ML PdSe<sub>2</sub> in contact with Mo (110) / ML-r²SCAN+rVV10 / ideal work of separation (unrelaxed): 4.6 J/m^2
ML MoSe<sub>2</sub> in contact with W (111) / ML-r²SCAN+rVV10 / ideal work of separation (unrelaxed): 1.7 J/m^2
ML WSSe (S side down) in contact with TiTe<sub>2</sub> / ML-r²SCAN+rVV10 / ideal work of separation (unrelaxed): 0.3 J/m^2
ML PtTe<sub>2</sub> in contact with PdTe<sub>2</sub> / ML-r²SCAN+rVV10 / ideal work of separation (unrelaxed): 0.4 J/m^2
ML HfS<sub>2</sub> in contact with Bi (01-12) / ML-r²SCAN+rVV10 / ideal work of separation (unrelaxed): 0.3 J/m^2
ML MoTe<sub>2</sub> in contact with IrTe<sub>2</sub> / ML-r²SCAN+rVV10 / ideal work of separation (unrelaxed): 0.4 J/m^2
monolayer MoTe2 on Au(100) / ML-r²SCAN+rVV10 / ideal work of separation (unrelaxed): 0.9 J/m^2
ML MoSi<sub>2</sub>N<sub>4</sub> in contact with Sn (100) / ML-r²SCAN+rVV10 / ideal work of separation (unrelaxed): 0.3 J/m^2
ML phosphorene in contact with Ni (100) / ML-r²SCAN+rVV10 / ideal work of separation (unrelaxed): 4.2 J/m^2
monolayer ZrSe2 on As(01-12) / ML-r²SCAN+rVV10 / ideal work of separation (unrelaxed): 0.4 J/m^2
monolayer WSSe (S side down) on Co(10-10) / ML-r²SCAN+rVV10 / ideal work of separation (unrelaxed): 1.1 J/m^2
ML InSe in contact with Zr (0001) / ML-r²SCAN+rVV10 / ideal work of separation (unrelaxed): 4.9 J/m^2
ML PdSe<sub>2</sub> in contact with TaN (110) / ML-r²SCAN+rVV10 / ideal work of separation (unrelaxed): 4.7 J/m^2
ML arsenene in contact with Pd (110) / ML-r²SCAN+rVV10 / ideal work of separation (unrelaxed): 2.6 J/m^2
monolayer h-BN on Ag(110) / ML-r²SCAN+rVV10 / ideal work of separation (unrelaxed): 0.4 J/m^2
ML BiOCl in contact with Sb (0001) / ML-r²SCAN+rVV10 / ideal work of separation (unrelaxed): 0.2 J/m^2
monolayer h-BN on 1T-TaS2 / ML-r²SCAN+rVV10 / ideal work of separation (unrelaxed): 0.3 J/m^2
ML GeSe in contact with NiSi<sub>2</sub> (110) / ML-r²SCAN+rVV10 / ideal work of separation (unrelaxed): 0.7 J/m^2
ML α-In<sub>2</sub>Se<sub>3</sub> (octahedral In down) in contact with PdTe<sub>2</sub> / ML-r²SCAN+rVV10 / ideal work of separation (unrelaxed): 0.3 J/m^2
ML MoSSe (Se side down) in contact with Al (100) / ML-r²SCAN+rVV10 / ideal work of separation (unrelaxed): 0.4 J/m^2
ML α-In<sub>2</sub>Se<sub>3</sub> (tetrahedral In down) in contact with W (110) / ML-r²SCAN+rVV10 / ideal work of separation (unrelaxed): 5.1 J/m^2
monolayer ZrSe3 on Zn(0001) / ML-r²SCAN+rVV10 / ideal work of separation (unrelaxed): 0.7 J/m^2
ML arsenene in contact with Zn (0001) / ML-r²SCAN+rVV10 / ideal work of separation (unrelaxed): 0.5 J/m^2
ML MoSe<sub>2</sub> in contact with Pb (111) / ML-r²SCAN+rVV10 / ideal work of separation (unrelaxed): 0.4 J/m^2
monolayer Sb2Te3 on ZrSiSe / ML-r²SCAN+rVV10 / ideal work of separation (unrelaxed): 0.3 J/m^2
ML PtS<sub>2</sub> in contact with Ag (100) / ML-r²SCAN+rVV10 / ideal work of separation (unrelaxed): 0.9 J/m^2
ML α-In<sub>2</sub>Se<sub>3</sub> (octahedral In down) in contact with NiAl (110) / ML-r²SCAN+rVV10 / ideal work of separation (unrelaxed): 2.3 J/m^2
ML MoSe<sub>2</sub> in contact with TaC (100) / ML-r²SCAN+rVV10 / ideal work of separation (unrelaxed): 0.7 J/m^2
monolayer BiOI on NbS2 / ML-r²SCAN+rVV10 / ideal work of separation (unrelaxed): 0.3 J/m^2
ML BiOCl in contact with Tl (0001) / ML-r²SCAN+rVV10 / ideal work of separation (unrelaxed): 0.3 J/m^2
ML ZrNCl in contact with Hf (0001) / ML-r²SCAN+rVV10 / ideal work of separation (unrelaxed): 1.1 J/m^2
ML PdS<sub>2</sub> in contact with TaN (100) / ML-r²SCAN+rVV10 / ideal work of separation (unrelaxed): 3.9 J/m^2